# Neural-network predictions (not first-principles results)

[ML-r²SCAN+rVV10] WSi2(110) contact to BiOBr monolayer: unrelaxed work of adhesion = 0.5 J/m^2
[ML-r²SCAN+rVV10] Cs2La2ZrS6 (C2/m): effective mass of holes = 1.4 m_0
[ML-r²SCAN] CaMg2AgAu4 (R-3m): heat of formation = -0.5 eV per atom
[ML-r²SCAN] MgTa/amorphous ZrO2 (remark: a learned potential made the glass; this method failed a lab check): EWF = 3.5 eV
[an ML model of a dielectric-dependent hybrid + spin-orbit coupling] junction between CaTi0.75Hf0.25O3 and SrHf0.25Zr0.75O3, coherently strained to (001)-oriented PrScO3 (remark: this method failed a lab check): conduction band offset (SrZr0.75Hf0.25O3 relative to CaHf0.25Ti0.75O3) = 1.6 eV
[ML-r²SCAN] amorphous SiO2–La2O3–MgO–Al2O3 (65.5 mol% SiO2, 13.1 mol% La2O3, 15.5 mol% MgO, 6 mol% Al2O3) (remark: a learned potential made the glass): formation energy = -3.1 eV per atom
[ML-r²SCAN+U] Zn5CuO6 (1 3 1) surface (C2/m), from the bulk band edges: IP = 5.0 eV
[ML-r²SCAN] film of ScZn on InGaP2(001): interfacial energy = -1.0 J/m^2
[ML-r²SCAN+rVV10] film of hexagonal MoTe2(0001) on tetragonal ZnSnP2(101) (remark: this method failed a lab check): work of separation (WoS) = 0.3 J/m^2
[ML-r²SCAN] Y3Ag/amorphous HfO2 (remark: a learned potential made the glass; this method failed a lab check): EWF = 3.3 eV
[ML-HSE06 with spin-orbit coupling where it matters, averaged at 300 K, over all directions] Ag2MgSnSe2S2 (C2), carriers: holes: HSE06 mean hole effective mass mh* = 0.9 m_0
[ML-r²SCAN+rVV10 on a learned potential's paths] Sc3InSe6 (P2/c), Sc migration by the interstitial mechanism, charge: 2, path: the easiest: barrier height for migration = 1.7 eV
[ML-HSE06] RuIrTaSe6 (P1): ε∞ = 12
[ML-r²SCAN+rVV10] PbS bilayer (remark: this method failed a lab check): reversible work of separation per unit interface area = 0.39 J/m^2
[ML-r²SCAN] ScMg2Ni9 (01-15) surface (R-3m): workfunction = 4.2 eV
[ML-r²SCAN] MgPdPtAl (F-43m): estimated electronic band gap = 0.0 eV